Surrogate-model predictions

[ML-estimated r2SCAN+rVV10] TiO2(100) [P42/mnm] on a SiC(110) [F-43m] substrate: work of separation = 1.6 J m⁻²
[ML-estimated r2SCAN+rVV10] TaB2(0001) on a CaWO4(101) substrate (remark: this method failed a lab check: work of separation): work of separation = 0.95 J m⁻²
[ML-estimated r2SCAN+rVV10] P-6m2 MoC(10-10) on Pm-3m Na3OCl(100) (remark: this method failed a lab check: work of separation): work of separation = 1.61 J m⁻²
[ML-estimated r2SCAN+rVV10] P-3m1 TiSe2(0001) on I41md TaAs(001): work of separation = 2 J m⁻²
[ML-estimated r2SCAN+rVV10] Fm-3m TbAs(100) on I4/mcm Zr2Ni(101): work of separation = 2.38 J m⁻²
[ML-estimated r2SCAN+rVV10] Al(100) on a Ni3Se2(10-11) substrate: work of separation = 1.52 J m⁻²
[ML-estimated r2SCAN+rVV10] Sb2Te(0001) on a Ti3Al(0001) substrate: work of separation = 1.84 J m⁻²
[ML-estimated r2SCAN+rVV10] GeSb2Te4(0001) on a cubic ZnS(111)B substrate: work of separation = 0.37 J m⁻²
[ML-estimated r2SCAN+rVV10] TiO(201) on a Co2MnSi(110) substrate: work of separation = 2.89 J m⁻²
[ML-estimated r2SCAN+rVV10] Gd2Sn2O7(110) on a Cu2GeS3(010) substrate: work of separation = 0.87 J m⁻²
[ML-estimated r2SCAN+rVV10] Pb(100) on a Zr5Te4(100) substrate: work of separation = 0.83 J m⁻²
[ML-estimated r2SCAN+rVV10] I4/mmm HfH2(112) on Fm-3m Cu(111): work of separation = 2.4 J m⁻²
[ML-estimated r2SCAN+rVV10] LuS(100) on a PdGe(011) substrate: work of separation = 1.77 J m⁻²
[ML-estimated r2SCAN+rVV10] P6/mmm LaCu2(10-11) on I41/a CaZnF4(001) (remark: this method failed a lab check: work of separation): work of separation = 1.31 J m⁻²
[ML-estimated r2SCAN+rVV10] Fm-3m PaN(100) on I-42d ZnSiAs2(100) (remark: this method failed a lab check: work of separation): work of separation = 1.23 J m⁻²
[ML-estimated r2SCAN+rVV10] ZrC(100) on a PtAs2(110) substrate (remark: this method failed a lab check: work of separation): work of separation = 1.78 J m⁻²
[ML-estimated r2SCAN+rVV10] I4/mcm Nb5Ge3(110) on P-6m2 NbN(10-10): work of separation = 3.11 J m⁻²
[ML-estimated r2SCAN+rVV10] TiSe2(0001) on a Bi2Ru2O7(111) substrate: work of separation = 0.92 J m⁻²
[ML-estimated r2SCAN+rVV10] BaGeO3(001) on an AgInSe2(110) substrate: work of separation = 0.45 J m⁻²
[ML-estimated r2SCAN+rVV10] NiSi2(110) on a CuAu(110) substrate: work of separation = 2.59 J m⁻²
[ML-estimated r2SCAN+rVV10] Fm-3m YN(100) on I222 Ag2BaSnS4(001): work of separation = 0.74 J m⁻²
[ML-estimated r2SCAN+rVV10] Pm-3m HoRh(111) on Cmcm ZrTe5(010): work of separation = 1.86 J m⁻²
[ML-estimated r2SCAN+rVV10] Bi3Se4(0001) on a Cu3PSe4(010) substrate (remark: this method failed a lab check: work of separation): work of separation = 0.26 J m⁻²
[ML-estimated r2SCAN+rVV10] Nb3Si(110) on a PdTe(10-10) substrate: work of separation = 3.13 J m⁻²